# Machine-learning estimates for real and hypothetical materials

Crystal, Method, Remark, Estimated band gap (tail states excluded) [eV]
a-AsSeS (atomic ratio As:Se:S = 23:56:21), ML-r2SCAN+D3, a learned potential made the glass, 1.7